Estimates, from a fitted model

Columns: ML-estimated unit-cell parameter c [ångströms]; ML-estimated bulk modulus B [gigapascals]
CrNb2Te2 (P4/mbm) | 6.33 63
CaAu0.62Cu0.38As (P63/mmc) | 9.34 63
Sr0.3Ba0.7Fe2As2 (I4/mmm) | 14.06 67
YbLiSbF (P4/nmm) | 10.96 55
Bi4Te3S0.5Se2.5I0.011 (R-3m) | 38.68 41.1
RbCoF4 (I-4c2) | 8.65 41.3
LaAgP2O7 (I41/acd) | 12.87 79
SmCr0.8607W0.0453Ge3 (P63/mmc) | 6.08 92